Values estimated by a neural network for known or invented materials (not first-principles results).

| Compound | Theory | Remark | ε(0) |
|---|---|---|---|
| amorphous La80Al20 oxide | ML-DFT-r2SCAN | a learned potential made the glass | 23.5 |